Formula  Functional  Remark  Result
BiScO3/PbTiO3 on NaNbO3(001)  an ML model of a dielectric-dependent hybrid + SOC  this method failed a lab check  ΔE_v (BiScO3 relative to PbTiO3) -0.19 eV
interface of β-AlIn0.25Ga0.75O3 with β-Al0.5In0.5GaO3 on a (010) β-AlIn0.5Ga0.5O3 substrate  an ML model of a dielectric-dependent hybrid + SOC  this method failed a lab check  ΔE_v (β-AlIn0.25Ga0.75O3 relative to β-Al0.5In0.5GaO3) -0.26 eV
interface of β-AlGaO3 with β-Al0.75In0.25GaO3 on a (010) β-Al0.25In0.25Ga1.5O3 substrate  an ML model of a dielectric-dependent hybrid + SOC  this method failed a lab check  ΔE_v (β-AlGaO3 relative to β-Al0.75In0.25GaO3) -0.01 eV
interface of KNb0.75Sb0.25O3 with SrHf0.75Ti0.25O3 on a (001) PbHf0.75Sn0.25O3 substrate  an ML model of a dielectric-dependent hybrid + SOC  this method failed a lab check  ΔE_v (KNb0.75Sb0.25O3 relative to SrHf0.75Ti0.25O3) 0.27 eV
interface of NaNbO3 with NaTa0.25Sb0.75O3 on a (001) KTaO3 substrate  an ML model of a dielectric-dependent hybrid + SOC  this method failed a lab check  ΔE_v (NaNbO3 relative to NaTa0.25Sb0.75O3) 0.55 eV
interface of LaScO3 with KTaO3 on a (001) SrSnO3 substrate  an ML model of a dielectric-dependent hybrid + SOC  this method failed a lab check  ΔE_v (LaScO3 relative to KTaO3) -0.04 eV
interface of Ba0.5Sr0.5ZrO3 with SrZrO3 on a (001) BaTiO3 substrate  an ML model of a dielectric-dependent hybrid + SOC  this method failed a lab check  ΔE_v (Ba0.5Sr0.5ZrO3 relative to SrZrO3) 0.07 eV
interface of KNbO3 with PbHfO3 on a (001) CaTiO3 substrate  an ML model of a dielectric-dependent hybrid + SOC  this method failed a lab check  ΔE_v (KNbO3 relative to PbHfO3) -1.04 eV
interface of La0.5Y0.5Al0.5Sc0.5O3 with PbTiO3 on a (001) La0.5Y0.5ScO3 substrate  an ML model of a dielectric-dependent hybrid + SOC  this method failed a lab check  ΔE_v (La0.5Y0.5Al0.5Sc0.5O3 relative to PbTiO3) -1.23 eV
β-Al1.5In0.5O3/β-Al1.25In0.25Ga0.5O3 on β-Al0.5Ga1.5O3(010)  an ML model of a dielectric-dependent hybrid + SOC  this method failed a lab check  ΔE_v (β-Al1.5In0.5O3 relative to β-Al1.25In0.25Ga0.5O3) -0.08 eV
interface of BaTiO3 with K0.5Na0.5Ta0.75Nb0.25O3 on a (001) BiInO3 substrate  an ML model of a dielectric-dependent hybrid + SOC  this method failed a lab check  ΔE_v (BaTiO3 relative to K0.5Na0.5Ta0.75Nb0.25O3) 0.23 eV
interface of β-In0.5Ga1.5O3 with β-In0.25Ga1.75O3 on a (010) β-Al0.5In0.5GaO3 substrate  an ML model of a dielectric-dependent hybrid + SOC  this method failed a lab check  ΔE_v (β-In0.5Ga1.5O3 relative to β-In0.25Ga1.75O3) 0.04 eV
interface of β-Al0.75Ga1.25O3 with β-Al1.5Ga0.5O3 on a (−201) β-Al0.5In0.5GaO3 substrate  an ML model of a dielectric-dependent hybrid + SOC  this method failed a lab check  ΔE_v (β-Al0.75Ga1.25O3 relative to β-Al1.5Ga0.5O3) 0.26 eV
interface of KTa0.5Nb0.5O3 with SrSnO3 on a (001) LaScO3 substrate  an ML model of a dielectric-dependent hybrid + SOC  this method failed a lab check  ΔE_v (KTa0.5Nb0.5O3 relative to SrSnO3) 0.65 eV
interface of AgNbO3 with KNb0.25Sb0.75O3 on a (001) NaNbO3 substrate  an ML model of a dielectric-dependent hybrid + SOC  this method failed a lab check  ΔE_v (AgNbO3 relative to KNb0.25Sb0.75O3) 1.53 eV
β-In0.25Ga1.75O3/β-Al0.5In0.5GaO3 on β-Al1.25In0.25Ga0.5O3(−201)  an ML model of a dielectric-dependent hybrid + SOC  this method failed a lab check  ΔE_v (β-In0.25Ga1.75O3 relative to β-Al0.5In0.5GaO3) -0.28 eV
interface of KTa0.25Nb0.75O3 with Sr0.5Pb0.5HfO3 on a (001) Sr0.5Pb0.5HfO3 substrate  an ML model of a dielectric-dependent hybrid + SOC  this method failed a lab check  ΔE_v (KTa0.25Nb0.75O3 relative to Sr0.5Pb0.5HfO3) -0.54 eV
La0.5Bi0.5LuO3/Sr0.5Pb0.5ZrO3 on LaScO3(001)  an ML model of a dielectric-dependent hybrid + SOC  this method failed a lab check  ΔE_v (La0.5Bi0.5LuO3 relative to Sr0.5Pb0.5ZrO3) 0.03 eV
interface of LaAl0.25Sc0.75O3 with Ba0.5Sr0.5HfO3 on a (001) Ba0.5Sr0.5TiO3 substrate  an ML model of a dielectric-dependent hybrid + SOC  this method failed a lab check  ΔE_v (LaAl0.25Sc0.75O3 relative to Ba0.5Sr0.5HfO3) 0.51 eV
interface of CaZr0.75Ti0.25O3 with SrSnO3 on a (001) LaAl0.75In0.25O3 substrate  an ML model of a dielectric-dependent hybrid + SOC  this method failed a lab check  ΔE_v (CaZr0.75Ti0.25O3 relative to SrSnO3) 0.51 eV
interface of β-Al0.75Ga1.25O3 with β-AlIn0.5Ga0.5O3 on a (001) β-Al0.5Ga1.5O3 substrate  an ML model of a dielectric-dependent hybrid + SOC  this method failed a lab check  ΔE_v (β-Al0.75Ga1.25O3 relative to β-AlIn0.5Ga0.5O3) -0.19 eV
interface of β-Al1.25Ga0.75O3 with β-Al0.75In0.5Ga0.75O3 on a (010) β-Al1.5Ga0.5O3 substrate  an ML model of a dielectric-dependent hybrid + SOC  this method failed a lab check  ΔE_v (β-Al1.25Ga0.75O3 relative to β-Al0.75In0.5Ga0.75O3) -0.22 eV
interface of β-In0.25Ga1.75O3 with β-Al0.5In0.5GaO3 on a (−201) β-Ga2O3 substrate  an ML model of a dielectric-dependent hybrid + SOC  this method failed a lab check  ΔE_v (β-In0.25Ga1.75O3 relative to β-Al0.5In0.5GaO3) -0.27 eV
interface of PbSn0.5Ti0.5O3 with PbZr0.25Ge0.75O3 on a (001) SrTiO3 substrate  an ML model of a dielectric-dependent hybrid + SOC  this method failed a lab check  ΔE_v (PbSn0.5Ti0.5O3 relative to PbZr0.25Ge0.75O3) 0.08 eV